hafnium (Hf) [P6_3/mmc], Y as a dilute alloying solute; ML-r²SCAN; solution energy relative to the elemental solute 0.64 eV
nickel (Ni) [Fm-3m], Mn as a dilute alloying solute; ML-r²SCAN; solution energy relative to the elemental solute -0.43 eV
Al [P63/mmc], dilute La solute; ML-r²SCAN; solution energy relative to the elemental solute 0.24 eV
β-calcium, Sn as a dilute alloying solute; ML-r²SCAN; solution energy relative to the elemental solute -1.38 eV
bcc tantalum, Ga as a dilute alloying solute; ML-r²SCAN; solution energy relative to the elemental solute -0.40 eV
Pd [Fm-3m], dilute Ti solute; ML-r²SCAN; solution energy relative to the elemental solute -3.23 eV
manganese (Mn) [Fm-3m], Cu as a dilute alloying solute; ML-r²SCAN; solution energy relative to the elemental solute 0.03 eV